Output of a DFT surrogate for known or invented materials (not calculations)

ML-DFT (r2SCAN) run on CaNb5NO12 [P21] finished: hole mass = 8 m_e
ML-DFT (r2SCAN) run on ScGa3TeO9 [Pna21], (210) surface, from the bulk band edges finished: ionization energy = 7.8 eV
ML-DFT (r2SCAN) run on Al5O7(OH) [P63mc], T = 300 K finished: isotopically pure lattice thermal conductivity = 17 W/(m K)
ML-r2SCAN+rVV10 with HSE06 band edges run on HfIr3(100) [Pm-3m]/CeO2(111) [Fm-3m] (remark: this method failed a lab check) finished: electron barrier = 0.8 eV
ML-r2SCAN+rVV10 run on Sr2CaZn4Sb3N7 [Cc] finished: hole mass = 0.9 m_e
ML-DFT (r2SCAN) run on Sr2Rh2Cu [Immm], neutral Rh monovacancy (VRh), Rh-rich growth conditions finished: formation energy = 0.9 eV
ML-DFT (r2SCAN) run on NiRuCuSi [F-43m] finished: predicted band gap = 0.0 eV
ML-DFT (r2SCAN) run on LaZr3Zn2Ga4Rh [P4/nmm] finished: bulk modulus = 106 GPa
ML-r2SCAN+rVV10 with HSE06 band edges run on Sn(100) in contact with rutile-type MgF2(110) finished: electron barrier = 2.6 eV
ML-DFT (r2SCAN) run on Zr2FeIr6 [C2/m], (100) surface finished: work function = 4.4 eV
ML-r2SCAN+rVV10 run on LiAgHgI4 [I-4] finished: formation energy = -0.6 eV/atom
ML-DFT (r2SCAN) run on PuRu2 [Fd-3m], (311) surface finished: work function = 3.6 eV
ML-r2SCAN+rVV10 with HSE06 band edges run on MgTe(10-10) [P63mc] on ZnS(0001)A [P63mc] [4H polytype] finished: valence offset (film less substrate) = 0.7 eV
ML-r2SCAN+U run on Zn7Sc2Te10 [P-1] finished: bulk modulus = 41 GPa
ML-r2SCAN on a learned potential's paths run on Y2Zr2N3 [C2/m], N_i migration, path: the easiest finished: migration barrier = 1.2 eV
ML-DFT (r2SCAN) run on Cs9Al2Si4Ge8B [P21/c] finished: static dielectric constant = 11